At the ML-r2SCAN level, Cu2 O8 Si3 in C2/m (T/K = 300) shows a 90% quantile of the κL-weighted phonon frequency distribution of 317 cm⁻¹.
According to ML-r2SCAN+rVV10, Br9 Cs3 Rh2 in P63/mmc (T/K = 300) has a 90% quantile of the κL-weighted phonon frequency distribution of 53.7 cm⁻¹.
At the ML-r2SCAN level, F9 In2 Sc1 in C2 (T/K = 300) shows a 90% quantile of the κL-weighted phonon frequency distribution of 203 cm⁻¹.
According to ML-r2SCAN, Ba2ZnAgSnF11 in P3 (at 300 K) has a 90% quantile of the κL-weighted phonon frequency distribution of 149 cm⁻¹.
At the ML-r2SCAN+rVV10 level, Bi1 In1 O2 Se1 in C2/c (T/K = 300) shows a 90% quantile of the κL-weighted phonon frequency distribution of 194 cm⁻¹.
At the ML-r2SCAN level, Cs7Rb14Cl9O6 in P21 (at 300 K) shows a 90% quantile of the κL-weighted phonon frequency distribution of 96 cm⁻¹.
According to ML-r2SCAN, Bi1 C1 F1 N2 in P21/m (T/K = 300) has a 90% quantile of the κL-weighted phonon frequency distribution of 234 cm⁻¹.
At the ML-r2SCAN+rVV10 level, Cl8 Hf7 N8 Zr1 in P213 (T/K = 300) shows a 90% quantile of the κL-weighted phonon frequency distribution of 217 cm⁻¹.